Properties predicted by machine learning (not first-principles results).

- Li3GeW3 [P-31m]: ML-r2SCAN+rVV10 shear modulus 55 GPa
- Ba1 In2 Ir4 Sn4 [I-42m, tetragonal]: ML-r2SCAN shear modulus 71 GPa